Estimated by a model fitted to DFT

| formula | space group | case | functional | result |
|---|---|---|---|---|
| zinc-blende gallium monoarsenide | F-43m, cubic | Si–Cl complex (Si_{Ga}–Cl_{As}) | estimated DFT-HSE06 | binding energy of the complex (neutral defects, isolated defects minus complex) 0.43 eV |
| ordered Hf0.5Zr0.5O2 | Pc, monoclinic | In–Al complex (In_{Zr}–Al_{Zr}), long-range-ordered alloy | ML-predicted DFT-HSE06 | binding energy of the complex (neutral defects, isolated defects minus complex) 1.26 eV |
| monoclinic gallium sesquioxide | - | Sc–N complex (Sc_{Ga}–N_{O}) | ML-DFT-HSE06 | binding energy of the complex ((N_{O}–Sc_{Ga})′ from N_{O}′ + Sc_{Ga}×, isolated defects minus complex) -0.29 eV |
| bixbyite diindium trioxide | Ia-3, cubic | Si–Ca complex (Si_{O}–Ca_{In}) | surrogate DFT-HSE06 | binding energy of the complex (Fermi energy at the conduction band edge, isolated defects minus complex) 0.22 eV |
| indium gallium zinc oxide | P2/m, monoclinic | Be–Al complex (Be_{Ga}–Al_{Ga}), long-range-ordered alloy | surrogate DFT-HSE06 | binding energy of the complex ((Al_{Ga}–Be_{Ga})• from Al_{Ga}× + Be_{Ga}•, isolated defects minus complex) 0.06 eV |
| cubic yttrium sesquioxide | - | O–Ti complex (O_{i}–Ti_{Y}) | ML-predicted DFT-HSE06 | binding energy of the complex (neutral defects, isolated defects minus complex) 1.99 eV |
| ZB indium monophosphide | - | Al–Al complex (Al_{In}–Al_{In}) | ML-DFT-HSE06 | binding energy of the complex ((Al_{In}–Al_{In})× from Al_{In}× + Al_{In}×, isolated defects minus complex) -0.1 eV |
| wurtzite BeO | P63mc | Mo on Be's site next to interstitial H | ML-estimated DFT-HSE06 | binding energy of the complex ((Mo_{Be}–H_{i})′′′ from Mo_{Be}′′ + H_{i}′, isolated defects minus complex) 0.14 eV |
| m-hafnium(IV) oxide | - | Be–P complex (Be_{i}–P_{O}) | surrogate DFT-HSE06 | binding energy of the complex ((P_{O}–Be_{i})• from P_{O}′ + Be_{i}••, isolated defects minus complex) 1.26 eV |
| BN | F-43m | Ca on B's site next to Mn on B's site | ML-estimated DFT-HSE06 | binding energy of the complex ((Ca_{B}–Mn_{B})• from Ca_{B}× + Mn_{B}•, isolated defects minus complex) 1.78 eV |
| 3C-carborundum | - | Li–N complex (Li_{i}–N_{Si}) | ML-estimated DFT-HSE06 | binding energy of the complex ((N_{Si}–Li_{i})•• from N_{Si}• + Li_{i}•, isolated defects minus complex) -0.14 eV |
| θ-aluminum(III) oxide | - | K–C complex (K_{i}–C_{i}) | ML-DFT-HSE06 | binding energy of the complex ((C_{i}–K_{i})•••• from C_{i}••• + K_{i}•, isolated defects minus complex) -1.14 eV |
| periclase (magnesium monoxide) | - | Ti–Ca complex (Ti_{Mg}–Ca_{Mg}) | ML-predicted DFT-HSE06 | binding energy of the complex (Fermi energy at the valence band edge, isolated defects minus complex) -0.01 eV |
| diamond cubic elemental silicon | - | Sc–Ag complex (Sc_{Si}–Ag_{Si}) | ML-predicted DFT-HSE06 | binding energy of the complex (Fermi energy at the conduction band edge, isolated defects minus complex) 0.76 eV |
| monoclinic zirconium(IV) oxide | P21/c, monoclinic | Mn–Cl complex (Mn_{i}–Cl_{O}) | ML-predicted DFT-HSE06 | binding energy of the complex ((Cl_{O}–Mn_{i})•• from Cl_{O}• + Mn_{i}•, isolated defects minus complex) -0.01 eV |
| beta-trisilicon tetranitride | P63/m, hexagonal | C–C complex (C_{i}–C_{N}) | surrogate DFT-HSE06 | binding energy of the complex ((C_{N}–C_{i})• from C_{N}× + C_{i}•, isolated defects minus complex) 3.08 eV |
| zirconium(IV) silicate | I41/amd, tetragonal | Fe–F complex (Fe_{Si}–F_{O}) | ML-predicted DFT-HSE06 | binding energy of the complex ((F_{O}–Fe_{Si})′ from F_{O}• + Fe_{Si}′′, isolated defects minus complex) 1.68 eV |
| hafnon (hafnium(IV) silicate) | - | Mo–C complex (Mo_{Hf}–C_{O}) | surrogate DFT-HSE06 | binding energy of the complex (neutral defects, isolated defects minus complex) 2.15 eV |
| rutile titanium(IV) oxide | P42/mnm, tetragonal | defect pair of the vanadium interstitial and a substitutional Li impurity at the Ti site | ML-predicted DFT-HSE06 | binding energy of the complex ((Li_{Ti}–vanadium_{i})′′ from Li_{Ti}′′′ + vanadium_{i}•, isolated defects minus complex) 0.56 eV |
| 2H-moly disulfide | P63/mmc, hexagonal | Ni–P complex (Ni_{i}–P_{S}) | ML-estimated DFT-HSE06 | binding energy of the complex ((P_{S}–Ni_{i})′ from P_{S}′ + Ni_{i}×, isolated defects minus complex) 0.24 eV |
| 2H-WS2 | P63/mmc | interstitial Li next to interstitial O | ML-DFT-HSE06 | binding energy of the complex (neutral defects, isolated defects minus complex) 0.42 eV |
| rutile germanium(IV) oxide | P42/mnm, tetragonal | Zr–Sb complex (Zr_{Ge}–Sb_{Ge}) | ML-predicted DFT-HSE06 | binding energy of the complex (Fermi energy at mid-gap, isolated defects minus complex) 0.05 eV |
| zinc telluride | F-43m, cubic | Fe–vacancy complex (Fe_{i}–V_{Te}) | ML-predicted DFT-HSE06 | binding energy of the complex (Fermi energy at the valence band edge, isolated defects minus complex) -0.52 eV |
| CuAu-I ordered In0.5Ga0.5As | - | Ni–Ag complex (Ni_{i}–Ag_{Ga}), long-range-ordered alloy | surrogate DFT-HSE06 | binding energy of the complex ((Ag_{Ga}–Ni_{i})× from Ag_{Ga}′ + Ni_{i}•, isolated defects minus complex) 1.17 eV |